{"formula": "Y2Ir2Zn2N", "sg": "C2/m", "xc": "ML-DFT (r2SCAN)", "plasma frequency [eV]": 3.58}
{"formula": "Zr4AuAl (111)", "sg": "I422, tetragonal", "xc": "ML-DFT (r2SCAN)", "surface energy per unit area [J m-2]": 1.82}
{"formula": "C3GeSi4O12", "sg": "Pm", "xc": "ML-r2SCANh", "remark": "without LO-TO splitting", "top zone-centre optical mode [cm^-1]": 1761}
{"formula": "ZrNiAs2", "sg": "I-42d, tetragonal", "xc": "ML-DFT (r2SCAN)", "ΔE_f [eV per atom]": -0.66}
{"formula": "NaBaTa2O6 (331)", "sg": "Fm-3m, cubic", "xc": "ML-DFT (r2SCAN)", "E_vac − E_F [eV]": 2.70}
{"formula": "Ni2Si(001) deposited on PbTi3O7(001)", "xc": "ML-r2SCAN+rVV10 with HSE06 band edges", "remark": "this method failed a lab check", "Φ_Bn [eV]": 0.76}
{"formula": "amorphous 33.6Bi2O3·50.7PbO·15.7Ta2O5", "xc": "ML-DFT (r2SCAN)", "remark": "a learned potential made the glass", "DC dielectric constant": 23.7}
{"formula": "W2BeB2 (210)", "sg": "P4/mbm, tetragonal", "xc": "ML-DFT (r2SCAN)", "surface energy per unit area [J m-2]": 3.10}